Surrogate-model predictions

Task: estimate the ML-r2SCAN+rVV10 result for R-3m LiPb(10-11) on Pca21 ZrO2(110) (remark: this method failed a lab check: work of separation).
Answer: work of separation (WoS) 1.5 J m-2

Q: What does ML-r2SCAN+rVV10 give for Pnma PtSi(100) on Pm-3m CsAu(100) (remark: this method failed a lab check: work of separation)?
A: The work of separation (WoS) is 1.3 J m-2.

Task: estimate the ML-r2SCAN+rVV10 result for Pnma Co2Si(001) on R-3m Bi2Se3(0001) (remark: this method failed a lab check: work of separation).
Answer: work of separation (WoS) 1.4 J m-2

Q: What does ML-r2SCAN+rVV10 give for NdS2 (100) [P21/c] deposited on La2O2Se (01-11) [P-3m1]?
A: The work of separation (WoS) is 1.1 J m-2.